hexagonal La<sub>8</sub>CoIn<sub>3</sub> (P6<sub>3</sub>mc) by ML-r2SCAN → mean sound velocity v<sub>m</sub> 1.77 km/s
orthorhombic BaCu<sub>2</sub>ZrSe<sub>4</sub> (I222) by ML-r2SCAN → mean sound velocity v<sub>m</sub> 1.62 km/s
trigonal MgMo<sub>8</sub>In<sub>2</sub> (P-3) by ML-r2SCAN → mean sound velocity v<sub>m</sub> 3.19 km/s
hexagonal Zr<sub>2</sub>NbInCo<sub>3</sub>Ge<sub>7</sub> (P-6m2) by ML-r2SCAN → mean sound velocity v<sub>m</sub> 3.26 km/s
cubic V<sub>3</sub>Co<sub>2</sub>Si (Fd-3m) by ML-r2SCAN → mean sound velocity v<sub>m</sub> 4.12 km/s
MgPtIn5 (P4/mmm) by ML-r2SCAN → mean sound velocity v<sub>m</sub> 1.201 km/s
Li8VO6 (P-1) by ML-r2SCAN → mean sound velocity v<sub>m</sub> 5.49 km/s
BaCaBi (I4/mmm) by ML-r²SCAN+rVV10 → mean sound velocity v<sub>m</sub> 2.19 km/s
Sc5In4SiPt7 (I4/mmm) by ML-r2SCAN → mean sound velocity v<sub>m</sub> 2.37 km/s
monoclinic Ag<sub>4</sub>HgBr<sub>6</sub> (P2<sub>1</sub>/c) by ML-r²SCAN+rVV10 → mean sound velocity v<sub>m</sub> 1.22 km/s
ThSi2 (Cmmm) by ML-r2SCAN → mean sound velocity v<sub>m</sub> 3.04 km/s
YPt3 (Pm-3m) by ML-r2SCAN → mean sound velocity v<sub>m</sub> 2.43 km/s